Properties predicted by machine learning for materials that may not exist (not first-principles results)

[ML-r2SCAN] CuBrF (P21/c): predicted bandgap = 0.90 eV
[ML-HSE06] amorphous Si0.46La0.43Y0.11O1.093N0.425 (remark: a learned potential made the glass): predicted band gap Eg including band-tail states = 4.19 eV
[ML-r2SCAN] AcMgCdAl2 (I-4m2): predicted bandgap = 0.00 eV
[ML-HSE06] Ca2Tc3O8 (C2/m), O vacancy (VO) (remark: further charges may be stable): (+/0) thermodynamic transition level above the valence band edge = 1.44 eV